According to ML-r2SCAN+rVV10, Fm-3m PbSe(110) on C2/m Sc2Si2O7(110) has a minimum interfacial distance of 2.56 Å.
According to ML-r2SCAN+rVV10, a cubic LiCl(100)/tetragonal AgGaSe2(101) stack has a minimum interfacial distance of 2.54 Å.
According to ML-r2SCAN+rVV10, P-31m Ta2N(11-2-1) on I4/mmm Ca4Sb2O(001) has a minimum interfacial distance of 2.52 Å.
According to ML-r2SCAN+rVV10, a cubic TiIr3(110)/cubic ScPt3(110) stack has a minimum interfacial distance of 2.57 Å.
At the ML-r2SCAN+rVV10 level, a cubic ZnS(110)/tetragonal Cu2ZnGeS4(001) stack shows a minimum interfacial distance of 2.29 Å.
According to ML-r2SCAN+rVV10, a tetragonal ZrSiSe(001)/tetragonal Ca4As2O(101) stack, fit 3 has a minimum interfacial distance of 2.86 Å.
According to ML-r2SCAN+rVV10, a hexagonal Pm(0001)/cubic Ge(100) stack, fit 2 has a minimum interfacial distance of 2.88 Å.
According to ML-r2SCAN+rVV10, Fm-3m NaCl(110) on P63/mmc La(0001) has a minimum interfacial distance of 3.06 Å.